| formula | space group | theory | phonon-limited resistivity at 300 K [μΩ cm] |
|---|---|---|---|
| ZrZn<sub>2</sub> | Fd-3m, no. 227 | ML-PBEsol | 33.3 |
| TbMgV<sub>30</sub>Sn<sub>3</sub> | R3m, no. 160 | ML-r2SCAN | 206 |
| TiSn | P6/mmm, no. 191 | ML-PBEsol | 36.1 |
| CaIr<sub>2</sub>Ga<sub>9</sub> | P6/mmm, no. 191 | ML-r2SCAN | 38.8 |
| MgZrZn3 | Cmcm | ML-r2SCAN | 32.7 |
| La<sub>3</sub>Y<sub>2</sub>Tl<sub>2</sub>Sn<sub>2</sub> | P1, no. 1 | ML-PBEsol+SOC | 211 |
| Sr<sub>2</sub>LiSc<sub>2</sub>Mo<sub>4</sub>O<sub>11</sub> | Imm2, no. 44 | ML-r2SCAN | 54 |
| HfTi2Au6 | C2/m | ML-r2SCAN | 44.9 |
| Zr<sub>2</sub>NiAg | P4/mmm, no. 123 | ML-PBEsol | 39.2 |
| Ag<sub>3</sub>AlS<sub>4</sub> | I-42m, no. 121 | ML-PBEsol | 88 |
| Y<sub>2</sub>AgGa<sub>3</sub> | P3m1, no. 156 | ML-PBEsol | 36.1 |
| Nb<sub>6</sub>VCu | I4/mmm, no. 139 | ML-PBEsol+SOC | 47 |